Predictions of a model fitted to DFT for real and hypothetical materials (not first-principles results):

Compound	Space group	Case	Theory	Remark	Result
AcCl3 (10-10) [P63/m]/CuGaO2 (11-20) [R-3m] junction	-	-	ML-r2SCAN+rVV10 with HSE06 band edges	-	valence offset (film less substrate) -2.53 eV
BaY on amorphous Al2O3	-	-	ML-r2SCAN	a learned potential made the glass; this method failed a lab check	effective work function 3.25 eV
Ge–Te–Se glass (56 at.% Ge, 29 at.% Te and 15 at.% Se)	-	-	ML-r2SCAN+rVV10	a learned potential made the glass	formation energy 0.04 eV/atom
ordered ZrTe0.5S1.5	#12	(010) surface, from the bulk band edges	ML-r2SCAN+rVV10	-	ionization potential 5.59 eV